Within ML-r2SCAN with HSE06 band edges, the ZnO (000-1)/NbIr interface (remark: this method failed a lab check) is found to have an electron barrier of 0.05 eV.
Within ML-r2SCAN with HSE06 band edges, the β-Ga2O3 (100)/VP interface (remark: this method failed a lab check) is found to have an electron barrier of 0.49 eV.
Within ML-r2SCAN with HSE06 band edges, RhGe on Si(001), with segregated In (remark: this method failed a lab check) is found to have an electron barrier of 0.64 eV.
the β-Ga2O3 (010)/NiZn interface was studied in ML-r2SCAN with HSE06 band edges (remark: this method failed a lab check), where its electron barrier equals 0.81 eV.
Within ML-r2SCAN with HSE06 band edges, the AlN (000-1)/YGa6 interface (remark: this method failed a lab check) is found to have an electron barrier of 2.61 eV.
the InAlAs2 (001)/V3Ge interface was studied in ML-r2SCAN with HSE06 band edges (remark: this method failed a lab check), where its electron barrier equals 0.61 eV.
the InGaP2 (110)/LaSn3 interface was studied in ML-r2SCAN with HSE06 band edges (remark: this method failed a lab check), where its electron barrier equals 0.87 eV.
Within ML-r2SCAN with HSE06 band edges, the SiGe (100)/Ni interface (remark: this method failed a lab check) is found to have an electron barrier of 0.70 eV.
Within ML-r2SCAN with HSE06 band edges, the 3C-SiC (110)/TaPd2 interface (remark: this method failed a lab check) is found to have an electron barrier of 0.63 eV.
the ZnSe (001)/PdIn interface was studied in ML-r2SCAN with HSE06 band edges (remark: this method failed a lab check), where its electron barrier equals 1.11 eV.
the InAlAs2 (110)/ScAg4 interface was studied in ML-r2SCAN with HSE06 band edges (remark: this method failed a lab check), where its electron barrier equals 0.36 eV.
Within ML-r2SCAN with HSE06 band edges, the AlGaAs2 (110)/MgB2 interface (remark: this method failed a lab check) is found to have an electron barrier of 0.79 eV.
the Si (100)/Mo2B interface, with segregated Be was studied in ML-r2SCAN with HSE06 band edges (remark: this method failed a lab check), where its electron barrier equals 0.50 eV.
Within ML-r2SCAN with HSE06 band edges, RuAl on AlGaN2(000-1) (remark: this method failed a lab check) is found to have an electron barrier of 2.10 eV.
Within ML-r2SCAN with HSE06 band edges, the H-terminated diamond (111)/NbPd3 interface (remark: this method failed a lab check) is found to have an electron barrier of 4.62 eV.
Within ML-r2SCAN with HSE06 band edges, the GaN (10-10)/HfSn interface (remark: this method failed a lab check) is found to have an electron barrier of 0.50 eV.
Y5Si3 on Ge(111) was studied in ML-r2SCAN with HSE06 band edges (remark: this method failed a lab check), where its electron barrier equals 0.39 eV.
NiAs2 on Ge(110) was studied in ML-r2SCAN with HSE06 band edges (remark: this method failed a lab check), where its electron barrier equals 0.59 eV.
Within ML-r2SCAN with HSE06 band edges, the 4H-SiC (000-1)/RhPb interface (remark: this method failed a lab check) is found to have an electron barrier of 1.32 eV.
Ti2Ga on CdS(10-10) was studied in ML-r2SCAN with HSE06 band edges (remark: this method failed a lab check), where its electron barrier equals 0.06 eV.
the AlAs (001)/NbC interface was studied in ML-r2SCAN with HSE06 band edges (remark: this method failed a lab check), where its electron barrier equals 0.76 eV.
Within ML-r2SCAN with HSE06 band edges, the CdTe (001)/LaRh3 interface (remark: this method failed a lab check) is found to have an electron barrier of 0.00 eV.
Within ML-r2SCAN with HSE06 band edges, Y3Au2 on diamond(001) (remark: this method failed a lab check) is found to have an electron barrier of 4.36 eV.
Within ML-r2SCAN with HSE06 band edges, the AlN (000-1)/SnP3 interface (remark: this method failed a lab check) is found to have an electron barrier of 2.02 eV.